At the ML-r²SCAN level, orthorhombic PtRhP (platinum rhodium phosphide) (Pnma) shows a mean linear thermal expansion at 300 K of 9.7 ppm/K. According to ML-r2SCAN+rVV10, amorphous 70TiO2–25HfO2–5GeO2 (mol%) (remark: a learned potential made the glass) has a Young's modulus of 127 GPa. According to ML-r²SCAN, the a-HfO2–largely disordered Zn3W interface (remark: a learned potential made the glass) has a unrelaxed work of separation of 1.65 J/m². According to ML-r²SCAN, rhombohedral Zr2TiN (zirconium titanium nitride) (R-3m) has a bulk modulus of 137 GPa. At the ML-r²SCAN level, the (023) surface of orthorhombic BaHf2O5 (barium hafnium oxide) (Cmcm) shows a surface energy of 0.99 J/m2. According to ML-r²SCAN, orthorhombic Sr2Ir3O9 (strontium iridium oxide) (Cmcm) has a bulk modulus of 125 GPa. At the ML-r2SCAN on a learned potential's paths level, O hopping between interstitial positions in trigonal Zr6O (zirconium oxide) (P-31c) (path: the easiest) shows a migration barrier of 1.99 eV. According to ML-r2SCAN+rVV10 with HSE06 band edges, F-43m CdSe(110) on I-42d CdGeAs2(100) has a valence offset (film less substrate) of -0.89 eV.